The numbers that follow are not calculations or measurements: all are machine-learned estimates of what the specified method would give. Some random noise has been added.

If you need the relaxed work of adhesion for the interface between niobium(110) and Ti-ended pentatitanium trisilicide (0001) (Mn5Si3 type) containing 1.11 ML of sulfur (remark: not checked against measurements), surrogate r2SCAN meta-GGA gives 2.80 J/m2.
Result for the ruthenium(0001)/Sr-ended strontium stannate (010) (orthorhombic perovskite type) junction incorporating chromium at a coverage of 0.80 ML (remark: not checked against measurements), surrogate r2SCAN meta-GGA level, interfacial work of separation: 1.6 J/m2.
[surrogate r2SCAN+rVV10] The separation energy per unit area (after relaxation, impurity kept on the side that minimizes the energy) for an overlayer of molybdenum(110) on titanium nitride (110) (rock salt type) with aluminum at 7.3 atoms per nm² at the buried interface (remark: this method has passed no lab check, and failed one on pairs that react) is 3.13 J/m2.
System: tin(100) in contact with zirconia(001) (tetragonal zirconia structure) across an interface containing 1.1e15 atoms/cm² of titanium (remark: this method failed a lab check: a work of adhesion's change between two substrates); functional: surrogate r2SCAN+rVV10; work of separation (relaxed separated slabs minus the joined interface, per unit area, with the impurity on its preferred side): about 2.5 J/m2.
If you need the relaxed interfacial work of separation for the lead(111)/hafnium germanate (112) (scheelite type) interface with 11.7 chlorine atoms per square nanometre (remark: this method failed a lab check: a work of adhesion's change between two substrates), surrogate r2SCAN+rVV10 gives 1.11 J/m2.
Estimated interfacial work of separation (both surfaces relaxed, impurity retained by the one that binds it more strongly) for CuZn(110) on cobalt monosilicide (110) (FeSi type) with oxygen at 12.9 atoms per nm² between them (remark: not checked against measurements) (surrogate r2SCAN meta-GGA): about 0.8 J/m2.
Density functional theory with surrogate r2SCAN+rVV10 puts the work of separation after relaxation for the interface between lead(001) and Sn-ended zirconium tin carbide (0001) (211 MAX type) containing fluorine at a dose of 5.1e14 cm^-2 (remark: this method has passed no lab check, and failed one on pairs that react) at 0.9 J/m2.
In surrogate r2SCAN meta-GGA, the relaxed work of separation (cost per unit area of detaching the film, with the impurity on the more favourable face) associated with the platinum(001)/lithium chloride (001) (rock salt type) junction incorporating carbon at an areal density of 5.8 nm^-2 (remark: not checked against measurements) is 0.1 J/m2.
Modelling the interface between bismuth(0001) and Ti-ended Ti₂AlN(0001) (211 MAX type) containing nitrogen at 7.4 atoms per nm² (remark: not checked against measurements) with surrogate r2SCAN meta-GGA, one finds that the film-substrate work of separation (including relaxation, with the impurity remaining on the surface where it is more stable) is 0.39 J/m2.
At the surrogate r2SCAN+rVV10 level, the film-substrate work of separation (including relaxation, with the impurity remaining on the surface where it is more stable) for zinc(0001)/yttrium fluoride (010) (β-YF3 type) with an amount of boron equivalent to 0.30 ML between film and substrate (remark: this method failed a lab check: a work of adhesion's change between two substrates) is about 0.4 J/m2.
When platinum(001) in contact with palladium silicide (11-21) (Fe2P type) across an interface containing 7.5 chlorine atoms per square nanometre (remark: this method has passed no lab check, and failed one on pairs that react) is treated with surrogate r2SCAN+rVV10, the interfacial work of separation is 0.8 J/m2.
Going by surrogate r2SCAN+rVV10, the relaxed adhesion energy (work per area to split the interface, minimized over which surface keeps the impurity) for palladium(001)/magnesium oxide (110) (rock salt type) with 1.2e15 fluorine atoms per square centimetre between film and substrate (remark: this method failed a lab check: a work of adhesion's change between two substrates) should be about 2.44 J/m2.
Going by surrogate r2SCAN+rVV10, the interfacial work of separation for copper(111) on N-ended tantalum nitride (0001) (tungsten carbide structure) with chlorine at an areal density of 9.6 nm^-2 where the two meet (remark: this method has passed no lab check, and failed one on pairs that react) should be 0.5 J/m2.
The surrogate r2SCAN+rVV10 number for the relaxed interfacial work of separation of the aluminum(001)/rhenium diboride (10-10) (rhenium diboride type) interface with carbon at a dose of 6.2e14 cm^-2 (remark: this method has passed no lab check, and failed one on pairs that react) is 3.3 J/m2.
With exchange and correlation described by surrogate r2SCAN meta-GGA, the relaxed film-substrate work of separation for tin(100)/Ti-ended pentatitanium trisilicide (0001) (Mn5Si3 type) with 6.3 atoms/nm² of fluorine between film and substrate (remark: not checked against measurements) is 0.4 J/m2.
Surrogate r2SCAN+rVV10 impurity-modified work of separation for AgMg(110) in contact with gallium nitride (10-10) (wurtzite type) across an interface containing oxygen at a dose of 1.2e15 cm^-2 (remark: this method failed its lab check): 0.69 J/m2.
For the ruthenium(0001)-on-strontium fluoride (111) (fluorite type) interface carrying fluorine at 2/3 monolayer coverage (remark: this method failed a lab check: a work of adhesion's change between two substrates), we find the surrogate r2SCAN+rVV10 separation energy per unit area (after relaxation, impurity kept on the side that minimizes the energy) to be 0.8 J/m2.
